Predictions of a model fitted to DFT for real and hypothetical materials (not calculations):

Calculations on a-Ge20Sb43S37 with ML-r²SCAN+rVV10 (remark: a learned potential made the glass) yield a formation energy per atom of -0.06 eV/atom.
With ML-r²SCAN+rVV10, we obtain for Cr in dilute solid solution in Ge [#64] a solution energy relative to the elemental solute of 1.25 eV.
Calculations on a-Ga14Sb15S71 with an ML model of a learned potential yield a mass per unit volume of 3.29 g/cm3.
Calculations on the (10-17) surface of Na2Mn3Cl8 [R-3m] (from the bulk band edges) with ML-HSE06 yield an IP of 7.46 eV.